Formula, Space group, System, Method, Remark, Result
ordered Mg0.2Zn0.8Se, "I-4m2, #119", "Zn_Mg defect, in the growth that favours it most", ML-r²SCAN with HSE06 band edges, further charges may be stable, formation energy with Fermi level in mid gap -0.06 eV
Rh2ZnSe4, "Fd-3m, #227", "C_Se defect, in the growth that favours it most", ML-r²SCAN with HSE06 band edges, further charges may be stable, formation energy with Fermi level in mid gap 4.07 eV
HfCoSb, F-43m, "Hf vacancy, in the growth that favours it most", ML-r²SCAN with HSE06 band edges, further charges may be stable, formation energy with Fermi level in mid gap 2.32 eV
CaSrSi, "Pnma, #62", "N_Si defect, in the growth that favours it most", ML-r²SCAN with HSE06 band edges, further charges may be stable, formation energy with Fermi level in mid gap 1.22 eV
HoCsO2, "R-3m, #166", "V_Ho defect, in the growth that favours it most", ML-r²SCAN+rVV10 with HSE06 band edges, further charges may be stable, formation energy with Fermi level in mid gap 2.03 eV
CuYTe2, "P3m1, #156", "F_Te defect, in the growth that favours it most", ML-r²SCAN+rVV10 with HSE06 band edges, further charges may be stable, formation energy with Fermi level in mid gap 2.01 eV
ordered Mg0.5Cd0.5O, "P3m1, #156", Al_Mg defect, "an ML model of the study of a defect (r²SCAN, against HSE06's band edges)", further charges may be stable, "defect's formation energy in mid-gap, under the growth that favours it -1.10 eV"
Sc3LaO6, "Ia-3, #206", "B_i defect, in the growth that favours it most", ML-r²SCAN+rVV10 with HSE06 band edges, further charges may be stable, formation energy with Fermi level in mid gap -0.58 eV
AlTaO4, P21, interstitial F, "an ML model of the study of a defect (r²SCAN, against HSE06's band edges)", further charges may be stable, "defect's formation energy in mid-gap, under the growth that favours it 3.20 eV"
SnCa3O, "Pnma, #62", "O_i defect, in the growth that favours it most", ML-r²SCAN with HSE06 band edges, further charges may be stable, formation energy with Fermi level in mid gap 1.67 eV
hexaindium heptasulfide (In6S7), "P2_1/m, #11", "Zr_S defect, in the growth that favours it most", ML-r²SCAN with HSE06 band edges, further charges may be stable, formation energy with Fermi level in mid gap 2.89 eV
Cu2GeSnSe3S, "Cm, #8", Br_i defect, "an ML model of the study of a defect (r²SCAN, against HSE06's band edges)", further charges may be stable, "defect's formation energy in mid-gap, under the growth that favours it 2.58 eV"
SrSc2(SeO3)4, P-1, "La on Sr's site, in the growth that favours it most", ML-r²SCAN with HSE06 band edges, further charges may be stable, formation energy with Fermi level in mid gap 0.91 eV
GeI2, P63/m, interstitial H, "an ML model of the study of a defect (r²SCAN+rVV10, against HSE06's band edges)", further charges may be stable, "defect's formation energy in mid-gap, under the growth that favours it 1.49 eV"
Hf8TeSe3S12, "Pmc2_1, #26", "V_Se defect, in the growth that favours it most", ML-r²SCAN+rVV10 with HSE06 band edges, further charges may be stable, formation energy with Fermi level in mid gap 1.30 eV
ordered MgSe0.5S0.5, "P3m1, #156", "Li_Mg defect, in the growth that favours it most", ML-r²SCAN with HSE06 band edges, further charges may be stable, formation energy with Fermi level in mid gap 0.27 eV
andalusite (Al2SiO5), -, "N_O defect, in the growth that favours it most", ML-r²SCAN with HSE06 band edges, further charges may be stable, formation energy with Fermi level in mid gap 1.80 eV
LiSrVF6, P312, "S on F's site, in the growth that favours it most", ML-r²SCAN with HSE06 band edges, further charges may be stable, formation energy with Fermi level in mid gap 2.31 eV
Sr7ZrB6O18, "R-3, #148", "V_B defect, in the growth that favours it most", ML-r²SCAN with HSE06 band edges, further charges may be stable, formation energy with Fermi level in mid gap 2.63 eV
ordered BeS0.25Se0.75, "Pmn2_1, #31", N_Se defect, "an ML model of the study of a defect (r²SCAN+rVV10, against HSE06's band edges)", further charges may be stable, "defect's formation energy in mid-gap, under the growth that favours it 0.99 eV"
Ca4As2O9, P21/c, "Ag on Ca's site, in the growth that favours it most", ML-r²SCAN with HSE06 band edges, further charges may be stable, formation energy with Fermi level in mid gap 0.63 eV
ZnSe, F-43m, interstitial H, "an ML model of the study of a defect (r²SCAN, against HSE06's band edges)", further charges may be stable, "defect's formation energy in mid-gap, under the growth that favours it 2.09 eV"
Cu2CdSnSe2S2, C2, "Pd on Cu's site, in the growth that favours it most", ML-r²SCAN with HSE06 band edges, further charges may be stable, formation energy with Fermi level in mid gap 1.31 eV
Ga5P3Se3, Pmm2, "Ti on Ga's site, in the growth that favours it most", ML-r²SCAN with HSE06 band edges, further charges may be stable, formation energy with Fermi level in mid gap 1.58 eV
Ca4MgSe5, R-3m, "Se on Mg's site, in the growth that favours it most", ML-r²SCAN+rVV10 with HSE06 band edges, further charges may be stable, formation energy with Fermi level in mid gap 1.58 eV
Ca3SeS2, "P-3m1, #164", "Sr_Ca defect, in the growth that favours it most", ML-r²SCAN with HSE06 band edges, further charges may be stable, formation energy with Fermi level in mid gap 0.14 eV
ordered Mg0.5Cd0.5Se, "P-4m2, #115", "Sc_Mg defect, in the growth that favours it most", ML-r²SCAN+rVV10 with HSE06 band edges, further charges may be stable, formation energy with Fermi level in mid gap 0.17 eV
magnesium silicon arsenide (MgSiAs2), "I-42d, #122", "N_Si defect, in the growth that favours it most", ML-r²SCAN with HSE06 band edges, further charges may be stable, formation energy with Fermi level in mid gap 3.52 eV
SnHgCu2S4, "I-42m, #121", "Al_Cu defect, in the growth that favours it most", ML-r²SCAN with HSE06 band edges, further charges may be stable, formation energy with Fermi level in mid gap 0.76 eV
yttrium oxide (Y2O3), "P-3m1, #164", "F_O defect, in the growth that favours it most", ML-r²SCAN with HSE06 band edges, further charges may be stable, formation energy with Fermi level in mid gap -1.46 eV
lead sulfide (PbS), "Fm-3m, #225", "F_S defect, in the growth that favours it most", ML-r²SCAN+rVV10 with HSE06 band edges, further charges may be stable, formation energy with Fermi level in mid gap 0.46 eV
beta-zirconium nitride bromide, -, "C_N defect, in the growth that favours it most", ML-r²SCAN+rVV10 with HSE06 band edges, further charges may be stable, formation energy with Fermi level in mid gap 1.71 eV